| crystal | symmetry | functional | result |
|---|---|---|---|
| cubic BaSrMgTeO₆ (110) | F4̄3m | ML-DFT (r2SCAN) | surface energy σ 1.33 J/m² |
| orthorhombic PdFeF₅·2H₂O | Imma | ML-hybrid DFT (HSE06) | high-frequency relative permittivity 2.56 |
| Ag₃Sb/AlN (0001) contact | - | ML-DFT (r2SCAN) | interface energy 1.89 J/m² |
| orthorhombic Ca₉B₂C₄I₈ | Cmcm | ML-DFT (r2SCAN) | electron band mass 0.86 m_0 |